A fitted model's guesses for real and hypothetical materials:

[ML-r²SCAN] Tl3AsSe4 [Pmn21, No. 31], single As ↔ Se site swap, charge: 0: formation energy of a pair of neighbouring anti-site defects = 1.6 eV
[ML-r²SCAN] magnesium germanide [P4/nmm, No. 129], single Ge ↔ Mg site swap, charge: 0: formation energy of a pair of neighbouring anti-site defects = 3.1 eV